Surrogate-model predictions

ML-HSE06 run on cubic GaAs, nearest-neighbor pair of S at an As site and C replacing a Ga atom finished: binding energy (positive if they attract) (between neutral defects) = 1.17 eV
ML-HSE06 run on bixbyite In2O3 (space group Ia-3), substitutional Ge on the In site and interstitial Cl side by side finished: energy gain upon Ge_In(+1) + Cl_i(+1) → Ge_In–Cl_i(+2) = -0.14 eV
surrogate HSE06 run on α-Al2O3, Ta on Al's site next to a vacancy of O (remark: shallow levels aren't counted) finished: E(0/-1) − E_VBM = 6.58 eV
estimated HSE06 run on cubic BAs (space group F-43m), nearest-neighbour pair of an interstitial Cu atom and the Ag_B substitutional defect finished: complex binding energy, Ag_B(-1) + Cu_i(+1) → Ag_B–Cu_i(0) = 1.07 eV
surrogate HSE06 run on beta-Ga2O3 (space group C2/m), vacant O site with interstitial Li as its nearest neighbour finished: pair binding energy at total charge +1 = 0.17 eV
ML-HSE06 run on molybdenite (MoS2) (space group P63/mmc), Re_Mo-Si_Mo complex finished: energy lowering upon pairing, Re_Mo(+1) + Si_Mo(-1) → Re_Mo–Si_Mo(0) = 0.39 eV
ML-estimated HSE06 run on rutile SnO2, V_Sn-Fe_i pair (remark: shallow levels aren't counted) finished: +2/+1 ionization level above the VBM = 1.06 eV
estimated HSE06 run on hexagonal GaN, interstitial Cl next to interstitial N finished: binding energy (positive if they attract) (Fermi level at the valence band's top) = 0.01 eV
ML-predicted HSE06 run on diamond, S on C's site next to interstitial Cl finished: defect-pair binding energy for S_C(-1) + Cl_i(-1) → S_C–Cl_i(-2) = 2.6 eV
surrogate HSE06 run on monoclinic HfO2, Si substituting for O beside F substituting for O finished: reaction energy gain for F_O(+1) + Si_O(0) → F_O–Si_O(+1) = 0.38 eV
ML-r2SCAN run on Y3Al5O12 (space group Ia-3d), +1 state of vacancy-mediated I_O (V_O partner), garnet finished: migration barrier = 3.89 eV
surrogate HSE06 run on diamond-cubic Ge (space group Fd-3m), C atom at an interstitial site beside Sn replacing a Ge atom (remark: shallow levels aren't counted) finished: transition level for +1/0 relative to the VBM = 0.17 eV